Task: estimate the ML-DFT-r2SCAN result for Y$_2$CuAl$_2$ (C2/m).
Answer: spectral reflectance R(λ) at 450 nm 41.4 %

Q: What does ML-DFT-r2SCAN give for La4CoAl (C2/c)?
A: The spectral reflectance R(λ) at 450 nm is 57.9 %.